Approximate values from a learned model for known or invented materials.

A cadmium antisite on the sulfur site (CdS) in La6Cd3Hg2S14 (#122) (growth conditions most conducive to defect formation) was studied in ML-r2SCAN+rVV10 with HSE06 band edges (remark: further charges may be stable), where its ΔHf (EF = E_VBM + Eg/2) equals 1.94 eV.